Machine-learning estimates, not calculations

formula & method & remark & separation work [J/m²] \\
\hline
PtCoO$_{2}$(0001) on TlSe(100) & ML-r2SCAN+rVV10 & this method failed a lab check: work of separation & 2.6 \\
R-3m KErS2(10-14) on F-43m AlP(110) & ML-r2SCAN+rVV10 & - & 0.7 \\